# Approximate values from a learned model for real and hypothetical materials (not calculations)

- K2PdCl4(100) grown on InSe(0001) [P6_3/mmc]: ML-r²SCAN+rVV10 with HSE06 band edges valence band lineup (K2PdCl4 measured from InSe) -0.20 eV
- FePd2Ag in P4/mmm, (100) surface: ML-r2SCAN E_surf 1.61 J m-2
- TiFeCoGa in F-43m: ML-r2SCAN direction-averaged coefficient of linear thermal expansion (CLTE) at 300 K 8.4 ×10⁻⁶ K⁻¹
- bilayer of ZrTiTe4: ML-r²SCAN+rVV10 (remark: this method failed a lab check) interfacial work of separation 0.343 J m-2
- Y8Sc3Ge4Mo18 in P-4m2: ML-r2SCAN ħω_p 2.73 eV
- CoRh7 in Fm-3m, (211) surface plane: ML-RPBE OH adsorption energy using the revised PBE functional of Hammer, Hansen and Nørskov 0.04 eV
- CsZn3Cd4P5 in Pbcn, zinc antisite on the phosphorus site (ZnP): ML-r²SCAN with HSE06 band edges (remark: further charges may be stable) trap level E_t − E_v (+/0) 0.51 eV
- MgS in F-43m, S on Mg's site: ML-DD-RSH-CAM (remark: further charges may be stable) trap level E_t − E_v (0/-) 3.29 eV